Within ML-HSE, Ni5CoSe8 (Cm) is found to have a predicted band gap of 0.00 eV.
the Ag₂BaGeS₄(100)/SiC₂N₄(110) interface, lattice match 2 was studied in ML-r2SCAN+rVV10 with HSE06 band edges, where its valence offset (film less substrate) equals 1.91 eV.
Within ML-r²SCAN, a-HfO₂ with a largely disordered ZnZr overlayer (remark: a learned potential made the glass; this method failed a lab check) is found to have an effective work function of 3.59 eV.
An arsenic atom occupying a germanium lattice site (As_Ge) in Ge(SO₃)₂ (P2₁/c) was studied in ML-r2SCAN with HSE06 band edges (remark: further charges may be stable), where its transition level above valence band (+1/0) equals 2.62 eV.
Within ML-r2SCAN with HSE06 band edges, Ca2N on Si(111), with segregated Y (remark: this method failed a lab check) is found to have an electron barrier of 0.51 eV.
Within ML-r2SCAN+rVV10, the AgLaOS(103)/rhombohedral indium monoselenide (0001) interface (remark: this method failed a lab check) is found to have a work of separation of 0.43 J/m².
Na₂ZnGeS₄ (Pmn2₁) was studied in ML-r²SCAN, where its electronic permittivity equals 4.24.
A dilute Zn impurity in face-centered tetragonal indium was studied in ML-r²SCAN, where its heat of solution from its element equals 0.41 eV.
the interface of cadmium sulfide with Zn₀.₂₅Cd₀.₃₁₂₅Mg₀.₄₃₇₅S₀.₇₅Se₀.₂₅ (substrate: GaAs(001)) was studied in ML-HSE06 with spin–orbit coupling (remark: this method failed a lab check), where its hole barrier from the first layer into the second equals 0.15 eV.
Within ML-r²SCAN, a (0001) slab of K₄Sn₃O₈ (R-3m) is found to have an ionization energy of 2.24 eV.
indium(101)/rutile-type germanium dioxide (100) was studied in ML-r2SCAN+rVV10 (remark: this method failed a lab check), where its work of separation equals 0.50 J/m².
La₃Pd₂ (R-3) was studied in ML-r²SCAN, where its phonon-limited resistivity at 300 K equals 254 μΩ cm.
Within ML-r2SCAN+rVV10, Ca₃GeTe₄ (P4/mmm) (at 300 K) is found to have an isotopically pure lattice thermal conductivity of 2.32 W/(m K).
Pb(001) on MgO(110) (rock salt structure) was studied in ML-r2SCAN+rVV10 (remark: this method failed a lab check), where its work of separation equals 0.79 J/m².
Er vacancy in Er(OH)Se (P21/m) was studied in ML-r2SCAN+rVV10 with HSE06 band edges (remark: further charges may be stable; 4f levels left out), where its transition level above valence band (+1/0) equals 0.52 eV.
Within ML-r2SCAN+rVV10, amorphous HfNbTaOx (Hf:Nb:Ta = 50:39:11) (remark: a learned potential made the glass) is found to have a density of 7.05 g/cm³.